As a reference point, OsTi₃ has an ML-estimated bulk modulus of 150 gigapascals. As a reference point, Sc₂Mo₃O₁₂ (scandium(III) molybdate) has an ML-estimated bulk modulus of 34.9 gigapascals. As a reference point, Sn6Bi3Se10 has an ML-estimated bulk modulus of 36.0 gigapascals. As a reference point, OsP has an ML-estimated bulk modulus of 260 gigapascals.